Ca2SCl2 (P-3m1) | ML-HSE06 | estimated E_gap 4.87 eV
Cd₇BeSb₄Cl₄ (I422, No. 97) | ML-HSE06 | estimated E_gap 1.26 eV
FrYSe2 (P42/n) | ML-G0W0 with spin-orbit coupling | estimated E_gap 3.48 eV
FeBa₂GeN (P4/mmm, No. 123) | ML-HSE06 | estimated E_gap 0.00 eV
AuY3O6 (Pbca) | ML-HSE06 | estimated E_gap 3.51 eV
Zr₅Si₂P₂ (Cmce, No. 64) | ML-HSE06 | estimated E_gap 0.00 eV
NaRbCF (P3m1, No. 156) | ML-HSE06 | estimated E_gap 4.88 eV
Mg₄KTe₄Cl (P2₁3, No. 198) | ML-HSE06 | estimated E_gap 3.34 eV
SnSc₈Li₂GeSb₄S₂₂ (P2₁, No. 4) | ML-evGW0 | estimated E_gap 2.28 eV
WSnO₄F₂ (P1̄, No. 2) | ML-HSE06 | estimated E_gap 4.69 eV
Al8SbO4(AsO4)7 (C2) | ML-HSE06 | estimated E_gap 5.48 eV
LiMo₂O₁₁V₂ (P2₁/m, No. 11) | ML-HSE06 | estimated E_gap 1.64 eV
Y₃BO₃N₂ (Pnma, No. 62) | ML-HSE06 | estimated E_gap 3.18 eV
VMg₄Cl₇ (F4̄3m, No. 216) | ML-HSE06 | estimated E_gap 2.77 eV
La2O(GeN2)2 (C2/c) | ML-GW (G0W0 from r2SCAN) | estimated E_gap 4.15 eV
AlRhMg₂Ge₂ (Pmc2₁, No. 26) | ML-HSE06 | estimated E_gap 0.00 eV
Mg16Cr7N24Se (Pm) | ML-HSE06 | estimated E_gap 1.26 eV
V2O5 (C2221) | ML-HSE06 | estimated E_gap 3.02 eV
CsSiAsTe (P6₃mc, No. 186) | ML-HSE06 | estimated E_gap 1.66 eV
In₃₁GdS₄₈ (P1, No. 1) | ML-HSE06 | estimated E_gap 1.92 eV
RuK₂O₃Br (P4/nmm, No. 129) | ML-HSE06 | estimated E_gap 1.42 eV
Be5Pt (Amm2) | ML-HSE06 | estimated E_gap 0.00 eV
LiBe4P3 (R-3m) | ML-HSE06 | estimated E_gap 1.26 eV
CsH₅Cl₂O₆F₄ (P2₁/c, No. 14) | ML-HSE06 | estimated E_gap 7.11 eV